Machine-learning estimates for known or invented materials (not calculations)

Calculations on monoclinic AlLiSeTe (space group Cc) with ML-DFT-r2SCAN yield an effective mass of holes of 0.89 m_0.
Calculations on Rb2EuH4 (space group I4/mmm) with ML-r2SCAN+rVV10 yield an effective mass of holes of 12.1 m_0.
With ML-DFT-r2SCAN, we obtain for orthorhombic GeHgN2 (space group Pna2_1) an effective mass of holes of 1.36 m_0.
Calculations on monoclinic CoMn3Na2O8 (space group C2/m) with ML-r2SCAN+U yield an effective mass of holes of 3.3 m_0.
Calculations on rhombohedral Ag3Se3TaTe (space group R3m) with ML-DFT-r2SCAN yield an effective mass of holes of 0.68 m_0.
Calculations on orthorhombic BeClI (space group Ima2) with ML-r2SCAN+rVV10 yield an effective mass of holes of 2.66 m_0.
With ML-DFT-r2SCAN, we obtain for cubic AlRuTiV (space group F-43m) an effective mass of holes of 0.59 m_0.
Calculations on cubic Bi2Ir2RuSi31Te2 (space group P2_13) with ML-DFT-r2SCAN yield an effective mass of holes of 0.63 m_0.